# Properties predicted by machine learning for real and hypothetical materials (not simulated directly)

Q: What does ML-DFT-r2SCAN give for amorphous Ge<sub>0.07</sub>Si<sub>0.24</sub>Te<sub>0.11</sub>Se<sub>0.58</sub> (remark: a learned potential made the glass)?
A: The zero-frequency dielectric constant is 7.07.

Task: estimate the ML-DFT-r2SCAN result for amorphous silicon aluminum boron oxynitride (Al/(Si+Al+B) = 0.18, B/(Si+Al+B) = 0.18, N/(N+O) = 0.27) (remark: a learned potential made the glass).
Answer: zero-frequency dielectric constant 5.33

Task: estimate the ML-DFT-r2SCAN result for amorphous Ag<sub>0.12</sub>Si<sub>0.55</sub>As<sub>0.13</sub>Te<sub>0.2</sub> (remark: a learned potential made the glass).
Answer: zero-frequency dielectric constant 19.3

Task: estimate the ML-DFT-r2SCAN result for amorphous Sn<sub>0.64</sub>Zn<sub>0.29</sub>Zr<sub>0.07</sub>O<sub>1.71</sub> (remark: a learned potential made the glass).
Answer: zero-frequency dielectric constant 15.2

Task: estimate the ML-DFT-r2SCAN result for amorphous Si<sub>0.45</sub>Te<sub>0.45</sub>Zr<sub>0.05</sub>Ta<sub>0.05</sub>O<sub>2.02</sub> (remark: a learned potential made the glass).
Answer: zero-frequency dielectric constant 10.9

Q: What does ML-DFT-r2SCAN give for amorphous Al36Zn28La20Zr16 oxide (remark: a learned potential made the glass)?
A: The zero-frequency dielectric constant is 15.9.

Task: estimate the ML-DFT-r2SCAN result for amorphous Hf72Te28 oxide (remark: a learned potential made the glass).
Answer: zero-frequency dielectric constant 17.9

Task: estimate the ML-DFT-r2SCAN result for amorphous Sb51Si34Te15 oxide (remark: a learned potential made the glass).
Answer: zero-frequency dielectric constant 11.1